Neither calculated nor measured, every value below is a machine-learned model's estimate of what the named method would find. Some random noise has been added.

Property: binding energy (positive if they attract) (between neutral defects); system: the complex formed by a manganese interstitial and substitutional niobium in Si-I; ML-predicted HSE value: about 1.51 eV.
For reference, the ML-predicted HSE binding energy (positive if they attract) (between neutral defects) for a nearest-neighbor Sn<sub>Ge</sub>–Fe<sub>i</sub> pair in diamond-cubic germanium is 0.24 eV.
System: Ba on Sn's site next to interstitial N in alpha-SnO (P4/nmm); functional: ML-predicted HSE; binding energy of the complex (positive if bound) for neutral pair from neutral constituents: 0.63 eV.
Next is an interface holding 5.0e14 atoms/cm² of S between Pt₃Sn (111) and Y₂Si₂O₇ (110) (thortveitite structure) (remark: not checked against measurements), where ML-predicted r²SCAN puts the relaxed film-substrate work of separation at 0.25 J/m2.
The interfacial dopant segregation energy that ML-predicted r²SCAN assigns to Pd at an interstitial site at the plane of contact between LaSi and Ge (110) (remark: an idealized interface) is -2.50 eV.
Result for the NiAl (110)/Hf-ended SrHfO₃ (101) (orthorhombic perovskite structure) junction incorporating C at a coverage of 1/2 ML (remark: not checked against measurements), ML-predicted r²SCAN level, relaxed separation work (lower of the values for leaving the impurity on the film or on the substrate): 0.9 J/m2.
As for a pair made of the Mn interstitial and the Ni interstitial in silicon, the association energy (neutral pair from neutral constituents, positive if bound) with ML-predicted HSE comes out at 1.5 eV.
